1. barium yttrium oxide (space group C2/m, monoclinic): ML-r2SCAN+rVV10 largest gap in the phonon spectrum 8 1/cm
2. dipotassium tritelluride (space group Cmc2_1, orthorhombic): ML-r2SCAN+rVV10 T_Debye 156 K
3. Pd3Cu5Fe3Mn2Zr8 (space group Amm2, orthorhombic): ML-r²SCAN negative of the ratio of the real to the imaginary part of the permittivity at 633 nm 0.06
4. KAuPuSe3 (space group Cmcm): ML-r2SCAN+rVV10 me*[001] 9.8 mₑ
5. Rh3Ni2Si3 (space group Pbam, orthorhombic): ML-r²SCAN atomic volume 12.2 Å3/atom
6. Ta2VTc2S4 (space group R3m): ML-r2SCAN+rVV10 degree of spin polarisation at the Fermi energy -1 %
7. MgIr2TeO6 (space group R3): ML-r²SCAN Young's modulus of elasticity 165 GPa
8. MnScSrSe4 (space group P2_1/m, monoclinic): ML-r2SCAN+rVV10 cohesion energy 4.47 eV per atom
9. NdLaCaGe2 (space group P-3c1, trigonal): ML-r²SCAN ε2 at 1.25 eV excluding the intraband (Drude) term 17.8
10. Ga3Ir2Sc3 (space group P-62m, hexagonal): ML-r²SCAN resistivity–mean free path product (ρλ) 14.2 ×10⁻¹⁶ Ω m²
11. MgYIn (space group P63/mmc): ML-r²SCAN L* 76.6
12. SnBa4S5 (space group I4, tetragonal): ML-r2SCAN+rVV10 phonon contribution to the Helmholtz free energy (T = 100 K) 17.2 meV/atom
13. Rh5Sc2B2P (space group P4/mbm, tetragonal): ML-r²SCAN intensity reflection coefficient at 633 nm 49.8 %
14. InAs0.625P0.375/InP0.6875Sb0.3125 on GaSb(001): ML-HSE06 with spin–orbit coupling predicted Eg(InAs0.625P0.375) 0.513 eV
15. Nb2Sr4O9 (space group C2/c, monoclinic): ML-r2SCAN shifted to the HSE06 gap long-wavelength birefringence 0.047
16. Rb3NaZn4Ga4Te12 (space group P1): ML-r2SCAN+rVV10 phonon contribution to the Helmholtz free energy (T = 600 K) -232 meV/atom